- Dy3Cu3Sb4 (space group I-43d): ML-HSE06 hybrid DFT (remark: 4f levels left out) estimated VBM–CBM gap 0.63 eV
- GaAl3Sb4 (space group P-43m): ML-GW (G0W0@HSE06) estimated VBM–CBM gap 1.31 eV